All values below are estimates from a machine-learned model of what the named method would give, not calculations or measurements. Some random noise has been added.

The neutral-interstitial binding energy that estimated HSE assigns to the B3V cluster in Ge after capturing the Li_i defect is about 1.9 eV.
Checked the estimated r²SCAN film-substrate work of separation (including relaxation, with the impurity remaining on the surface where it is more stable) for Mo(110) deposited over 1.4e15 H atoms per square centimetre on rhombohedral perovskite-type LaAlO3(10-10) (remark: not checked against measurements) and got about 0.7 J/m².
In this work, the segregation energy (minimum dopant energy over interface sites minus its energy within the semiconductor) for the Nb/Si(110) heterointerface hosting the Cr interstitial (remark: an idealized interface) at the estimated r²SCAN level is -2.6 eV.
Note that the estimated r²SCAN segregation energy (dopant energy at the best interface site minus that inside the semiconductor) for a single Ag interstitial at the boundary between Si(110) and a film of MoNi3 (relaxed from COD 1522820) (remark: an idealized interface) is -2.14 eV.
For the relaxed separation work (lower of the values for leaving the impurity on the film or on the substrate) for rhombohedral perovskite-type LaAlO3(10-10) coated with Rh(111), with Cl at 7.9 atoms per nm² at the boundary (remark: this method failed a lab check: a work of adhesion's change between two substrates), the estimated r2SCAN+rVV10 value is about 0.64 J/m².
With estimated HSE, the binding energy of the complex for neutral pair from neutral constituents (energy cost of separating the pair) for a Fe–Mo defect pair (Fe_i–Mo_i) in cubic ZnTe is 2.20 eV.
Turning to the palladium–carbon complex (Pd_Ge–C_i) in germanium (Ge), the estimated HSE binding energy (positive if they attract) (between neutral defects) amounts to 1.06 eV.
According to estimated HSE, the pair binding energy for neutral defects (energy released on pairing) for a Ga–N defect pair ($\mathrm{Ga_{Ca}}$–$\mathrm{N_{i}}$) in fluorite calcium fluoride equals 6.38 eV.
In this work, the pair binding energy (neutral defects, positive means attraction) for substitutional Ag complexed with substitutional Y in Si-I at the estimated HSE level is 2.25 eV.
The predicted interfacial work of separation (both surfaces relaxed, impurity retained by the one that binds it more strongly) for the interface between V(110) and lithium niobate-type LiTaO3(10-10) containing F impurities at 1.3e15 cm⁻² (remark: not checked against measurements), using estimated r²SCAN, is 0.29 J/m².
For substitutional Ga at the boundary between Si(100) and a film of IrSn (relaxed from COD 1522618) (remark: an idealized interface), the segregation energy per atom (most stable interface position minus a position inside the semiconductor) at the estimated r²SCAN level of theory is -0.6 eV.
For an interface holding Cl at 6.8 atoms per nm² between TiN(001) and SiO2(0001) (quartz type) (remark: not checked against measurements), estimated r²SCAN gives the film-substrate work of separation (including relaxation, with the impurity remaining on the surface where it is more stable) as 0.1 J/m².
For a defect pair of an iron atom occupying an yttrium lattice site and a carbon atom occupying an oxygen lattice site in C-type yttrium oxide, the estimated HSE binding energy (positive if they attract) (between neutral defects) is 2.9 eV.
Within the estimated HSE approximation, the binding energy E_b for neutral pair from neutral constituents (energy released on pairing) for Bi on P's site next to Si on Ga's site in zinc-blende GaP (F-43m) takes the value about 0.3 eV.
